Estimated by a model fitted to DFT

crystal  theory  interfacial work of separation [J m-2]
orthorhombic BaAu₂P₄(011) covered by hexagonal BN(0001)  estimated r²SCAN+rVV10  0.33
Fddd Sc2S3(001) on R-3m RbNdO2(0001)  estimated r²SCAN+rVV10  0.39
tetragonal Ta₃B₂(100) covered by cubic V₃Sn(110)  estimated r²SCAN+rVV10  6.17
cubic GaAs(110) covered by trigonal BeF₂(01-11)  estimated r²SCAN+rVV10  0.44